As1 Fe2(001) surface (P4/nmm, #129) by ML-BEEF-vdW, on RPBE's structures -> energy of adsorption Ead of hydrogen at the BEEF-vdW level 0.39 eV
Ge3 N4 (P31c, #159), native N interstitial, in the growth that favours it most by ML-r²SCAN with HSE06 band edges (remark: further charges may be stable) -> defect formation energy at mid-gap 4.55 eV
Hf1 N5 Ti5(010) surface (C2/m, #12) by an ML model of the study of adsorption in HSE06+D4 (starting from r²SCAN+rVV10's structures) -> adsorption energy of sulfur from HSE06 with the D4 dispersion correction -3.29 eV
Ni2Ge(101) (Pnma)/GdAlO3(100) (Pnma) stack by ML-r²SCAN+rVV10 with HSE06 band edges (remark: this method failed a lab check; 4f levels left out) -> electron Schottky barrier 3.09 eV
WO3(001) (P4/nmm)/SnSe(100) (Pnma) by ML-r²SCAN+rVV10 (remark: this method failed a lab check) -> work of separation W_sep 0.33 J m⁻²
Pd6MgGa5 (Cmmm) by ML-r2SCAN meta-GGA -> intraband plasma frequency 7.17 eV
a-SiO2–Al2O3–Ta2O5 (87.6 mol% SiO2, 7.9 mol% Al2O3, 4.5 mol% Ta2O5) by ML-r²SCAN with HSE06's shift (remark: a learned potential made the glass; this method failed a lab check) -> predicted Tauc gap energy ET 5.66 eV
Ga1 In2 Ni3 (P-6m2, #187) by ML-r2SCAN meta-GGA -> heat of formation -0.24 eV atom⁻¹
ZnS(110) (F-43m)/CaIn2P2(0001) (P63/mmc) junction by ML-r²SCAN+rVV10 with HSE06 band edges -> valence band discontinuity ΔEv (positive if higher in ZnS) -1.85 eV
Sr1 Zn5(11-21) surface (P6/mmm, #191) by ML-r2SCAN meta-GGA -> vacuum work function 3.48 eV
Na4 O7 V2 (C2/m, #12) by ML-r²SCANh (remark: without LO-TO splitting) -> top zone-centre optical mode 966 cm-1
a-ZrO2/Ca3Ni interface by ML-r2SCAN meta-GGA (remark: a learned potential made the glass) -> work per unit area to separate the interface without relaxation 3.14 J m⁻²
Ir(110) (Fm-3m)/HfSiO4(110) (I41/amd) by ML-r²SCAN+rVV10 (remark: this method failed a lab check) -> work of separation W_sep 1.48 J m⁻²
Cu1 Fe4(121) surface (I4/m, #87) by ML-r2SCAN meta-GGA -> vacuum work function 4.80 eV
MgY contact to Si(110) by ML-r²SCAN with HSE06 band edges (remark: this method failed a lab check) -> electron Schottky barrier 0.36 eV
As5 Cr3 Eu1 Ti1 (Cmcm, #63) by ML-r2SCAN meta-GGA -> shear modulus 53 GPa
a-In2O3–Ga2O3–WO3 (60.6 mol% In2O3, 22.9 mol% Ga2O3, 16.5 mol% WO3) by ML-r²SCAN+rVV10 (remark: a learned potential made the glass) -> energy of formation ΔEf -1.89 eV atom⁻¹
LiSbSeO6 (P-31c) by ML-DD-r²SCANH with spin-orbit coupling -> predicted E_gap 5.75 eV
Ba3SrAl6Ag8 (Cmcm) by ML-r2SCAN meta-GGA -> bulk elastic modulus 52 GPa
Sr5MgTe6 (C2/m), Y on Mg's site by ML-r²SCAN+rVV10 with HSE06 band edges (remark: further charges may be stable) -> trap level Et − Ev (1+/0) 2.28 eV
LiHoO2 (R-3m) by ML-HSE06 hybrid DFT -> optical permittivity ε_opt 3.40
Ca2 Ir4 Sc1 Te3 (P-4m2, #115) by ML-r2SCAN meta-GGA -> bulk elastic modulus 117 GPa
Fe1 N6 Ni2 O24 Ti3 (R3, #146) by ML-r²SCAN+U -> electron effective mass 21.5 m₀
Mo1 S1 Se3 W1(110) surface (P-42m, #111) by ML-r2SCAN meta-GGA -> valence band maximum below the vacuum level 5.00 eV
Mg5 Nb1 Sc4 (P4/mmm, #123) by ML-r2SCAN meta-GGA -> intrinsic resistivity at 300 K 36.1 micro-ohm cm
P2 Sn4 Y1(101) surface (P42/mnm, #136) by ML-RPBE -> energy of adsorption of OH (GGA-RPBE) -0.64 eV
Sr2Ta2O7(010) (Cmcm)/CeO2(111) (Fm-3m) junction by ML-r²SCAN+rVV10 with HSE06 band edges -> valence band discontinuity ΔEv (positive if higher in Sr2Ta2O7) -0.54 eV
F1 In1 O3 Sr2 (P4/nmm, #129) by ML-HSE06 hybrid DFT -> optical permittivity ε_opt 3.20
Ba1 Cu1 S3 Sc1 (Cmcm, #63), Mg interstitial by an ML model of the study of a defect (r²SCAN, against HSE06's band edges) (remark: further charges may be stable) -> defect formation enthalpy at mid-gap EF under the growth conditions most favourable to the defect 2.24 eV
SrO(100) (Fm-3m)/LaSeF(10-10) (P63/mmc) junction by ML-r²SCAN+rVV10 with HSE06 band edges -> valence band discontinuity ΔEv (positive if higher in SrO) -0.34 eV
single-layer PdS2 on a Zn(10-10) electrode by ML-r²SCAN+rVV10 with HSE06 band edges (remark: this method failed a lab check) -> electron Schottky barrier 0.53 eV
Ag6 Ge1 O8 S1 (I41/amd, #141), Ni interstitial by an ML model of the study of a defect (r²SCAN, against HSE06's band edges, with one trapped carrier's self-interaction removed) (remark: further charges may be stable) -> defect formation enthalpy at mid-gap EF under the growth conditions most favourable to the defect 2.56 eV